Estimates from a network trained on simulations:

Formula, Symmetry, Theory, Remark, Result
"glassy Al–Zr–Sr–O (23.2 at.% Al, 11.2 at.% Zr, 4.2 at.% Sr and 61.4 at.% O)", -, ML-r2SCAN with HSE06's shift, a learned potential made the glass; this method failed a lab check, estimated Tauc gap 5.54 eV
AuHf2Al3, "Cmcm, No. 63", ML-r2SCAN meta-GGA, -, estimated band gap 0.00 eV